Machine-learning estimates, not calculations

{"formula": "HfO2", "sg": "P21/c", "case": "N migration by the interstitial mechanism, monoclinic, charge -1", "xc": "ML-estimated r2SCAN", "migration barrier [eV]": 2.1}
{"formula": "4H-SiC", "case": "single Be interstitial adjacent to Pt substituting for Si", "xc": "ML-predicted HSE06", "defect-pair binding energy for Pt_Si(-1) + Be_i(+1) → Pt_Si–Be_i(0) [eV]": 2.87}
{"formula": "Al2O3", "case": "+1 state of the F interstitial, θ-phase", "xc": "ML-estimated r2SCAN", "diffusion barrier [eV]": 1.21}